Machine-learning estimates, not calculations

| Formula | Space group | System | Method | Remark | Result |
|---|---|---|---|---|---|
| monoclinic ZrO2 | P21/c | In on Zr's site next to La on Zr's site | ML-HSE06 | shallow levels aren't counted | (+/0) CTL below the CBM 4.8 eV |
| ferroelectric orthorhombic hafnium oxide | - | substitutional F impurity at the O site next to Cu in an interstitial position | ML-HSE06 | shallow levels aren't counted | (2+/0) CTL above the VBM 4.67 eV |
| diamond cubic Si | Fd-3m | vacancy of Si next to interstitial Fe | ML-HSE06 | shallow levels aren't counted | (−/2−) CTL above the VBM 1.1 eV |
| rutile titanium dioxide | - | substitutional La impurity at the Ti site next to a substitutional P impurity at the Ti site | ML-predicted HSE06 | shallow levels aren't counted | (2+/+) CTL above the VBM 0.42 eV |
| wurtzite aluminum nitride | - | substitutional As impurity at the N site next to a substitutional Sn impurity at the Al site | surrogate HSE06 | - | binding energy Eb for EF = Ev + Eg/2 (energy released on pairing) 0.24 eV |
| diamond-cubic germanium | - | Li in an interstitial position next to O in an interstitial position | ML-predicted HSE06 | - | binding energy Eb for neutral pair from neutral constituents (energy released on pairing) 0.38 eV |
| alpha-alumina | - | substitutional Sn impurity at the Al site next to a substitutional Ti impurity at the Al site | surrogate HSE06 | - | binding energy Eb for Sn(Al)^+ + Ti(Al)^0 ⇌ (Sn(Al)–Ti(Al))^+ (energy released on pairing) 0.09 eV |
| α-beryllium oxide | - | substitutional As impurity at the O site next to an O vacancy | surrogate HSE06 | - | binding energy Eb for As(O)^0 + V(O)^2+ ⇌ (As(O)–V(O))^2+ (energy released on pairing) 1.33 eV |
| 3C-silicon carbide | - | substitutional Al impurity at the Si site next to Mn in an interstitial position | ML-predicted HSE06 | - | binding energy Eb for neutral pair from neutral constituents (energy released on pairing) 2.35 eV |
| wurtzite zinc oxide | - | substitutional Na impurity at the Zn site next to a substitutional P impurity at the O site | estimated HSE06 | shallow levels aren't counted | (5+/4+) CTL above the VBM 0.23 eV |
| C (carbon) | No. 227 | P on a lattice site next to Ti on a lattice site | ML-predicted HSE06 | shallow levels aren't counted | (0/−) CTL above the VBM 4.07 eV |
| zinc blende SiGe | No. 216 | substitutional I impurity at the Si site next to a Si vacancy, an ordered alloy | ML-predicted HSE06 | - | binding energy Eb for I(Si)^+ + V(Si)^0 ⇌ (I(Si)–V(Si))^+ (energy released on pairing) 1.53 eV |